# Approximate values from a learned model for known or invented materials (not simulated directly)

[ML-r2SCAN+rVV10] LiPdIn₂ in P3̄m1: estimated band gap = 0.00 eV
[ML-r2SCAN+rVV10] AgTeS2 in Pmn21: plasma frequency = 2.65 eV
[ML-r2SCAN] Y₃Mg₃IrPdCu in P6̄: plasma frequency = 3.33 eV
[ML-r2SCAN] Li₄Mn₃Fe₃Si₃Bi₃ in P4mm: bulk modulus = 44.4 GPa
[ML-r2SCAN] FrNaH₄ in P1: mean electron mass = 0.76 electron masses
[ML-r2SCAN+rVV10] Cr₈Ge₈₄H₈ glass (ρ = 2.095 g/cm³) (remark: a learned potential made the glass): formation energy = 0.29 eV/atom
[ML-r2SCAN] Mg4Al15Ti13N35 in P3m1: bulk modulus = 214 GPa
[ML-r2SCAN] crystalline TiVN2 on amorphous HfO2 with 2 O/nm² between them (remark: a learned potential made the glass): unrelaxed work of separation = 3.05 J/m²
[ML-r2SCAN] Ge₂RhPt₃ in P4/mmm: estimated band gap = 0.00 eV
[ML-r2SCAN+rVV10] Cs₃Fe₂SiTe₂Se₄ in Pnma: mean electron mass = 10.5 electron masses
[ML-LDA] BaZnGe in P-6m2, (0001) surface: surface energy = 0.95 J/m²
[ML-r2SCAN] CaHf₂P₃ in P3̄m1: plasma frequency = 3.90 eV
[ML-r2SCAN] Ga₂TeSe₂ in I4₁md, neutral vacancy on the selenium sublattice, under selenium-rich conditions: defect formation energy = 2.43 eV
[ML-r2SCAN+rVV10 with HSE06 band edges] cubic In₂O₃(110)/orthorhombic SrSi₆N₈(110) interface: valence offset (film less substrate) = -1.56 eV
[ML-r2SCAN+rVV10] Zn₂TeSe(112) in P4̄m2, from the bulk band edges: ionization potential = 5.54 eV
[ML-r2SCAN] HfSr3N2 in Amm2, neutral N vacancy, N-rich: defect formation energy = 3.40 eV